# A fitted model's guesses for materials that may not exist

formula  symmetry  theory  589 nm birefringence
monoclinic NaAgNi₂V₂O₈  C2  ML-r2SCAN+rVV10 shifted to the HSE06 gap  0.071
orthorhombic Rb₂BiWO₄(PO₄)  Ibca  ML-r2SCAN shifted to the HSE06 gap + spin-orbit coupling  0.033
triclinic Gd₈Fe₇O₂₄  P-1  ML-r2SCAN shifted to the HSE06 gap  0.59
trigonal KLaCdCl₆  P-31c  ML-r2SCAN+rVV10 shifted to the HSE06 gap  0.036
MoOF4  I4  ML-r2SCAN+rVV10 shifted to the HSE06 gap  0.157
CaGa(N3)3  C2/c  ML-r2SCAN shifted to the HSE06 gap  0.57
orthorhombic strontium peroxide  Amm2  ML-r2SCAN+U+rVV10 shifted to the HSE06 gap  0.129
tetragonal KClBr  I4/mmm  ML-r2SCAN+rVV10 shifted to the HSE06 gap  1.23
PdHfO4  I41md  ML-r2SCAN+U shifted to the HSE06 gap  0.174
monoclinic Na₄Mg₃PoF₁₄  P2₁/c  ML-r2SCAN shifted to the HSE06 gap  0.0085
orthorhombic silver gallium telluride  Pna2₁  ML-r2SCAN+rVV10 shifted to the HSE06 gap  0.070
orthorhombic Na₂NiO₂  Immm  ML-r2SCAN+U shifted to the HSE06 gap  0.35
Li3AlGeO5  Pna21  ML-r2SCAN shifted to the HSE06 gap  0.0113
KTl4Cl5  P21  ML-r2SCAN+rVV10 shifted to the HSE06 gap  0.0188
tetragonal ZnBeAsO₄  I-4  ML-r2SCAN shifted to the HSE06 gap  0.071
tetragonal KSrBiO₄  I4mm  ML-r2SCAN shifted to the HSE06 gap  0.076
C20H22O4  C2  ML-r2SCAN+rVV10 shifted to the HSE06 gap  0.234
trigonal BaZnSnF₆  P3  ML-r2SCAN shifted to the HSE06 gap  0.052
Zn2Al2PN5  Cmc21  ML-r2SCAN+rVV10 shifted to the HSE06 gap  0.038
C10H21ClAs2O  P21  ML-r2SCAN+rVV10 shifted to the HSE06 gap  0.060
MoSe2Cl12  Fdd2  ML-r2SCAN+rVV10 shifted to the HSE06 gap  0.157
trigonal TiMn₂O₆  P-31m  ML-r2SCAN+U shifted to the HSE06 gap  0.107
tetragonal BaGe₂Te₂Se₃  I4₁/amd  ML-r2SCAN+rVV10 shifted to the HSE06 gap  0.39
Tl2CeCu2S4  C2/m  ML-r2SCAN shifted to the HSE06 gap + spin-orbit coupling  0.47